Sr$_{2}$Ag$_{3}$GaAl$_{4}$ (P-4m2) was studied in ML-DFT-r2SCAN, where its plasma frequency equals 5.27 eV.
Within ML-DFT-r2SCAN, LaPd$_{8}$Sb$_{2}$ (C2/m) is found to have a plasma frequency of 3.57 eV.